Estimates, from a fitted model

For each compound: ML-estimated band gap [eV]; ML-estimated linear thermal expansion coefficient [10⁻⁶/K]
Eu2S2.4Se0.6 1.53 13.1
Rb2Ba3(Ta2O7)2 3.72 11.4
Nb₄PbO₁₁ 3.10 6.0
Ba₂LaTaO₆ 4.48 7.1
K4Pt3SnI12 1.27 33.7
YScH9N3Cl6 4.77 23.1
Cs₂LiNCl₆ 2.95 40.5
Ca3Ir4S15Si3 1.97 10.6
monoclinic Ba₂V₂Ni₀.₇₅Zn₀.₂₅O₈ (#14) 2.41 11.3
ScNO₄ 4.43 16.0
ZrS₁.₁₆Se₀.₈₄ 1.48 13.3
SrHgSiSe₄ 2.59 14.0
As₀.₃₅P₀.₆₅ 0.24 10.0
Rb₂PbI₅F 1.63 37.8
Cs₀.₂₅Rb₀.₇₅I 5.72 44.9
cubic Ge₀.₂Ba₀.₈S (#225) 2.82 14.2
Ga₀.₈In₀.₂As₀.₂₈Sb₀.₇₂ 0.56 6.6
Cmcm Gd2SSe2 1.97 12.3
NaTbSb₄S₄O₂₀ 4.56 16.5
Li₀.₅Zn₀.₅Ga₀.₈₅Ge₁.₁₅N₃ 3.33 6.1
cubic Ag₆AsSe₅Br (#216) 1.02 19.2
BaTiCl₆ 2.87 23.4
F-43m Ga0.94In0.06As 1.32 6.3
InSbO₄ 3.54 4.6
LiNb1.2Mo1.8Bi4O12 1.75 11.0
tetragonal Cs₂Sb₂Cl₆ (#87) 2.37 32.2
InHg₄As₅.₁₇Br₀.₈₃ 0.75 13.8
TaAg₃S₄ 2.61 14.0
P0.1Si0.9 1.10 4.0
Rb4Ge3B6Se17 2.32 21.4
ZrCr0.71CuRh0.29S4 0.83 9.8
Ga0.6In0.4P0.28Sb0.72 0.66 6.4